Estimated by a model fitted to DFT

formula  symmetry  system  theory  result
ZrSiO4  I41/amd  Al on Zr's site next to Na on Zr's site  ML-predicted HSE  pairing energy (> 0 is attractive) for neutral defects 1.13 eV
wurtzite gallium mononitride  P6₃mc  calcium–gallium complex (Ca_{Ga}–Ga_{N})  ML-HSE  pairing energy (> 0 is attractive) for Fermi energy at the valence band edge 3.23 eV
beta-Ga2O3  C2/m  Li on Ga's site next to interstitial Mn  surrogate HSE  pairing energy (> 0 is attractive) for (Li_{Ga}–Mnᵢ)[+] formed from Li_{Ga}[-] + Mnᵢ[2+] 3.34 eV
monoclinic zirconium(IV) oxide  P2₁/c  fluorine–oxygen complex (F_{O}–Oᵢ)  ML-HSE  pairing energy (> 0 is attractive) for neutral defects 2.69 eV
zincite (zinc monoxide)  -  iron–sodium complex (Feᵢ–Naᵢ)  ML-predicted HSE  pairing energy (> 0 is attractive) for (Feᵢ–Naᵢ)[3+] formed from Feᵢ[2+] + Naᵢ[+] -0.79 eV
monoclinic HfO2  P21/c  Cu on Hf's site next to In on Hf's site  surrogate HSE  pairing energy (> 0 is attractive) for Fermi energy at mid-gap -0.15 eV
rutile (titanium(IV) oxide)  -  fluorine–potassium complex (Fᵢ–Kᵢ)  surrogate HSE  pairing energy (> 0 is attractive) for (Fᵢ–Kᵢ)[2+] formed from Fᵢ[+] + Kᵢ[+] 0.15 eV
diamond cubic Si  Fd-3m  interstitial vanadium (V, which isn't a vacancy) next to interstitial vanadium (V, which isn't a vacancy)  estimated HSE  pairing energy (> 0 is attractive) for neutral defects 1.5 eV